Machine-learning estimates for materials that may not exist

When SrSbO5As (space group P-1) is calculated with ML-r2SCAN shifted to the HSE06 gap, the double refraction for 589 nm light is 0.10. We ran ML-r2SCAN+rVV10 shifted to the HSE06 gap on K2CaAg2As2 (space group R-3m) and found that its double refraction for 589 nm light is 0.8.